Estimates from a network trained on simulations for known or invented materials

Calculations on La2SiO5(100) (P21/c) on top of MgO(100) (Fm-3m) with ML-r2SCAN+rVV10 with HSE06 band edges yield an Ev(La2SiO5) - Ev(MgO) of -0.39 eV.

With ML-r2SCAN+rVV10 with HSE06 band edges, we obtain for SrO(100) (Fm-3m) on top of Na2Te(111) (Fm-3m) an Ev(SrO) - Ev(Na2Te) of -0.87 eV.

Calculations on C2/m As2Te3(100) on F-43m BN(110) with ML-r2SCAN+rVV10 with HSE06 band edges yield an Ev(As2Te3) - Ev(BN) of 2.93 eV.

With ML-r2SCAN+rVV10 with HSE06 band edges, we obtain for Zr2N2S(10-10) (P63/mmc) on top of GaAs(111)A (F-43m), lattice match 2 an Ev(Zr2N2S) - Ev(GaAs) of -1.00 eV.

With ML-r2SCAN+rVV10 with HSE06 band edges, we obtain for HfZrO4(001) (P21) [ferroelectric hafnia (100)] on top of LuN(100) (Fm-3m) an Ev(HfZrO4) - Ev(LuN) of -2.84 eV.

With ML-r2SCAN+rVV10 with HSE06 band edges, we obtain for CaPtO3(010) (Cmcm) on top of ZrO2(11-1) (P21/c) an Ev(CaPtO3) - Ev(ZrO2) of 1.34 eV.

With ML-r2SCAN+rVV10 with HSE06 band edges, we obtain for P-4m2 HgCdTe2(100) [zincblende (110)] on R-3m Ca2PI(0001) an Ev(HgCdTe2) - Ev(Ca2PI) of 0.29 eV.

Calculations on P42/nmc ZrO2(001) on P63mc CdSe(0001)A with ML-r2SCAN+rVV10 with HSE06 band edges yield an Ev(ZrO2) - Ev(CdSe) of -2.92 eV.